Surrogate-model predictions

At the estimated HSE06 level, O on N's site next to Ta on Ga's site in wurtzite GaN (space group P63mc) shows a pairing energy ((O_N–Ta_Ga)• from O_N• + Ta_Ga×, > 0 is attractive) of 0.28 eV.
According to estimated HSE06, a defect pair of a Sb dopant on an Al site and a Ti dopant on an Al site (Sb_Al–Ti_Al) in α-aluminium oxide has a pairing energy ((Sb_Al–Ti_Al)× from Sb_Al× + Ti_Al×, > 0 is attractive) of 0.4 eV.
At the surrogate HSE06 level, Nb on Hf's site next to interstitial Cr in monoclinic HfO2 (space group P21/c) shows a pairing energy (neutral pair from neutral constituents, > 0 is attractive) of 0.51 eV.
According to ML-predicted HSE06, a defect pair of Co on a lattice site and the Cr interstitial (Co_C–Cr_i) in carbon (C) (space group Fd-3m) has a pairing energy ((Co_C–Cr_i)•• from Co_C× + Cr_i••, > 0 is attractive) of 2.07 eV.
At the surrogate HSE06 level, a defect pair of an Al dopant on a Si site and a Mg dopant on a Si site (Al_Si–Mg_Si) in zincblende Si0.5Ge0.5 (ordered arrangement of the alloy atoms) shows a pairing energy (Fermi energy at the valence band edge, > 0 is attractive) of 0.2 eV.
At the ML-estimated HSE06 level, a defect pair of a F dopant on a S site and an O dopant on a S site (F_S–O_S) in 2H-tungsten(IV) sulfide (space group P63/mmc) shows a pairing energy (Fermi energy at mid-gap, > 0 is attractive) of 0.33 eV.
According to ML-estimated HSE06, a defect pair of a Lu dopant on a Ga site and a vacant O site (Lu_Ga–Va_O) in monoclinic gallia has a pairing energy ((Lu_Ga–Va_O)•• from Lu_Ga× + Va_O••, > 0 is attractive) of 0.12 eV.
According to ML-estimated HSE06, a defect pair of a P dopant on a Si site and a S dopant on an O site (P_Si–S_O) in α-quartz silicon(IV) oxide has a pairing energy (neutral pair from neutral constituents, > 0 is attractive) of 0.74 eV.
According to surrogate HSE06, a defect pair of a N dopant on an O site and the Fe interstitial (N_O–Fe_i) in B1 magnesium monoxide has a pairing energy ((N_O–Fe_i)× from N_O′ + Fe_i•, > 0 is attractive) of 1.03 eV.
At the surrogate HSE06 level, a defect pair of an As dopant on a N site and a Sc dopant on a B site (As_N–Sc_B) in hexagonal boron nitride shows a pairing energy ((As_N–Sc_B)• from As_N• + Sc_B×, > 0 is attractive) of 0.89 eV.
According to estimated HSE06, a defect pair of a Mg dopant on an Al site and a Te dopant on a N site (Mg_Al–Te_N) in wurtzite aluminium nitride has a pairing energy (Fermi energy at mid-gap, > 0 is attractive) of 0.86 eV.
At the surrogate HSE06 level, a defect pair of a B dopant on a La site and the Be interstitial (B_La–Be_i) in rhombohedral lanthanum aluminum oxide (space group R-3c) shows a pairing energy ((B_La–Be_i)′′ from B_La′′ + Be_i×, > 0 is attractive) of 3.07 eV.
According to ML-HSE06, Al on Si's site next to Pd on C's site in 4H-SiC (space group P63mc) has a pairing energy ((Al_Si–Pd_C)••• from Al_Si× + Pd_C•••, > 0 is attractive) of 1.91 eV.
According to ML-predicted HSE06, a defect pair of a N dopant on an O site and the Fe interstitial (N_O–Fe_i) in ordered Hf0.5Zr0.5O2 (space group Pc) (ordered arrangement of the alloy atoms) has a pairing energy ((N_O–Fe_i)× from N_O′ + Fe_i•, > 0 is attractive) of 0.53 eV.
According to ML-predicted HSE06, a defect pair of a N dopant on an O site and a Ni dopant on a Be site (N_O–Ni_Be) in wurtzite beryllium monoxide (space group P63mc) has a pairing energy ((N_O–Ni_Be)× from N_O× + Ni_Be×, > 0 is attractive) of 1 eV.
According to estimated HSE06, a defect pair of a Ca dopant on a Ge site and the Li interstitial (Ca_Ge–Li_i) in tetragonal germanium oxide has a pairing energy ((Ca_Ge–Li_i)• from Ca_Ge× + Li_i•, > 0 is attractive) of 0.5 eV.